ML estimates

Mg₂In₂Se₅ (space group No. 164), absolute temperature 300 K; ML-r²SCAN+rVV10; upper cut-off frequency enclosing 90% of the integrated spectral thermal conductivity κ(ω): 89 cm-1
Hf₂N₂S (space group No. 164), absolute temperature 300 K; ML-DFT-r2SCAN; upper cut-off frequency enclosing 90% of the integrated spectral thermal conductivity κ(ω): 195 cm-1
Ba2ThMgH10 (space group P-3), at 300 K; ML-DFT-r2SCAN; upper cut-off frequency enclosing 90% of the integrated spectral thermal conductivity κ(ω): 110 cm-1
Cd₂NiGeO₅ (space group No. 8), absolute temperature 300 K; ML-r²SCAN+U; upper cut-off frequency enclosing 90% of the integrated spectral thermal conductivity κ(ω): 145 cm-1
CaAl₂SiO₆ (space group No. 15), absolute temperature 300 K; ML-DFT-r2SCAN; upper cut-off frequency enclosing 90% of the integrated spectral thermal conductivity κ(ω): 336 cm-1
InAt (space group Cmcm), at 300 K; ML-r²SCAN+rVV10; upper cut-off frequency enclosing 90% of the integrated spectral thermal conductivity κ(ω): 74.3 cm-1
BNbO₄ (space group No. 15), absolute temperature 300 K; ML-DFT-r2SCAN; upper cut-off frequency enclosing 90% of the integrated spectral thermal conductivity κ(ω): 288 cm-1
AlGa₃Sb₉As₃ (space group No. 2), absolute temperature 300 K; ML-DFT-r2SCAN; upper cut-off frequency enclosing 90% of the integrated spectral thermal conductivity κ(ω): 70.6 cm-1
ScCo₇P₄O₂₀ (space group No. 33), absolute temperature 300 K; ML-r²SCAN+U; upper cut-off frequency enclosing 90% of the integrated spectral thermal conductivity κ(ω): 146 cm-1
Sm₃MnGaS₇ (space group No. 173), absolute temperature 300 K; ML-r²SCAN+rVV10; upper cut-off frequency enclosing 90% of the integrated spectral thermal conductivity κ(ω): 81 cm-1
AgLiTe (space group No. 129), absolute temperature 300 K; ML-DFT-r2SCAN; upper cut-off frequency enclosing 90% of the integrated spectral thermal conductivity κ(ω): 105 cm-1
TmCuW2O8 (space group P2/c), at 300 K; ML-DFT-r2SCAN; upper cut-off frequency enclosing 90% of the integrated spectral thermal conductivity κ(ω): 376 cm-1
Hf₃Au₃P₄ (space group No. 220), absolute temperature 300 K; ML-r²SCAN+rVV10; upper cut-off frequency enclosing 90% of the integrated spectral thermal conductivity κ(ω): 110 cm-1
SrZnV2O7 (space group P-1), at 300 K; ML-DFT-r2SCAN; upper cut-off frequency enclosing 90% of the integrated spectral thermal conductivity κ(ω): 224 cm-1
Tm₄O₃(BO₃)₂ (space group No. 14), absolute temperature 300 K; ML-DFT-r2SCAN; upper cut-off frequency enclosing 90% of the integrated spectral thermal conductivity κ(ω): 131 cm-1
HgZn7Te8 (space group F-43m), at 300 K; ML-r²SCAN+rVV10; upper cut-off frequency enclosing 90% of the integrated spectral thermal conductivity κ(ω): 79 cm-1
Ac3Mg2CdSb3O3 (space group P3), at 300 K; ML-DFT-r2SCAN; upper cut-off frequency enclosing 90% of the integrated spectral thermal conductivity κ(ω): 140 cm-1
ordered In₀.₅Ga₀.₅F₃ (space group No. 148), absolute temperature 300 K; ML-DFT-r2SCAN; upper cut-off frequency enclosing 90% of the integrated spectral thermal conductivity κ(ω): 156 cm-1
Li2EuSiS4 (space group I-42m), at 300 K; ML-DFT-r2SCAN; upper cut-off frequency enclosing 90% of the integrated spectral thermal conductivity κ(ω): 168 cm-1
Co₆CaZnO₈ (space group No. 18), absolute temperature 300 K; ML-DFT-r2SCAN; upper cut-off frequency enclosing 90% of the integrated spectral thermal conductivity κ(ω): 162 cm-1
Ba₅Bi₄TeO₁₄ (space group No. 128), absolute temperature 300 K; ML-DFT-r2SCAN; upper cut-off frequency enclosing 90% of the integrated spectral thermal conductivity κ(ω): 329 cm-1
CaEuS₂ (space group No. 186), absolute temperature 300 K; ML-r²SCAN+rVV10; upper cut-off frequency enclosing 90% of the integrated spectral thermal conductivity κ(ω): 134 cm-1
CaZnV₂O₇ (space group No. 14), absolute temperature 300 K; ML-DFT-r2SCAN; upper cut-off frequency enclosing 90% of the integrated spectral thermal conductivity κ(ω): 191 cm-1
Ag2CdSnS4 (space group I-4), at 300 K; ML-r²SCAN+rVV10; upper cut-off frequency enclosing 90% of the integrated spectral thermal conductivity κ(ω): 99 cm-1
C₁₄H₁₁NO₂ (space group No. 2), absolute temperature 300 K; ML-DFT-r2SCAN; upper cut-off frequency enclosing 90% of the integrated spectral thermal conductivity κ(ω): 146 cm-1
CaH₂As₄O₁₂ (space group No. 14), absolute temperature 300 K; ML-DFT-r2SCAN; upper cut-off frequency enclosing 90% of the integrated spectral thermal conductivity κ(ω): 202 cm-1
K4Al2Nb11O20F (space group I-4c2), at 300 K; ML-DFT-r2SCAN; upper cut-off frequency enclosing 90% of the integrated spectral thermal conductivity κ(ω): 194 cm-1
Ba₂YSbO₆ (space group No. 148), absolute temperature 300 K; ML-DFT-r2SCAN; upper cut-off frequency enclosing 90% of the integrated spectral thermal conductivity κ(ω): 331 cm-1
LiBa3NbO6 (space group P21/c), at 300 K; ML-DFT-r2SCAN; upper cut-off frequency enclosing 90% of the integrated spectral thermal conductivity κ(ω): 198 cm-1
Ca₂BiSbO₆ (space group No. 148), absolute temperature 300 K; ML-DFT-r2SCAN; upper cut-off frequency enclosing 90% of the integrated spectral thermal conductivity κ(ω): 276 cm-1
PbGa2O4 (space group Imm2), at 300 K; ML-DFT-r2SCAN; upper cut-off frequency enclosing 90% of the integrated spectral thermal conductivity κ(ω): 292 cm-1
AgReO4 (space group I41/a), at 300 K; ML-DFT-r2SCAN; upper cut-off frequency enclosing 90% of the integrated spectral thermal conductivity κ(ω): 272 cm-1